Neural-network predictions for real and hypothetical materials (not simulated directly).

| Crystal | Symmetry | Method | Remark | Result |
|---|---|---|---|---|
| TiVWMn | F4̄3m | ML-r2SCAN meta-GGA | - | imaginary part of the dielectric function at 633 nm 31 |
| Fr₂NaP₃S₉ | Immm | ML-r²SCAN+rVV10 | - | modulus of hydrostatic compression 15 GPa |
| Ga6SiBi6O20 | P-1 | ML-r2SCAN meta-GGA | - | vibrational Helmholtz free energy at 100 K 60 meV atom⁻¹ |
| Cs₄Na₆Sn₅Se₁₅ | Pc | ML-r²SCAN and r²SCAN+rVV10 | - | electronic polarizability volume 85 Å³ per formula unit |
| Ba₂HfS₅ | P2 | ML-r²SCAN+rVV10 | - | density ρ 4.9 g/cm³ |
| Ca2MnTeO6 | P-1 | ML-r²SCAN+U shifted to the HSE06 gap | - | RI at 589 nm 2.0 |
| Mg₃Co₂Zn | Fd3̄m | ML-r²SCAN+rVV10 | - | density ρ 4.5 g/cm³ |
| amorphous Si90Sr10 oxynitride with 41% N | - | ML-r²SCAN+rVV10 | a learned potential made the glass | average cation coordination number 4.3 |